AlInS4Sb2 (I-42m) was studied in ML-r²SCAN, where its F_vib(50 K) equals 32.9 meV atom⁻¹. SrGa2O4 (Cc) was studied in ML-r²SCAN, where its F_vib(50 K) equals 64.2 meV atom⁻¹. Fe2Se6V (C2/m) was studied in ML-r2SCAN+rVV10, where its F_vib(50 K) equals 29.7 meV atom⁻¹. BeF7P (P-1) was studied in ML-r²SCAN, where its F_vib(50 K) equals 83.4 meV atom⁻¹.